I41/amd HfSiO4(100)/P-62m CaAgP(10-10) heterostructure / ML-r2SCAN+rVV10 with HSE06 band edges / valence band lineup (HfSiO4 measured from CaAgP) -5.2 eV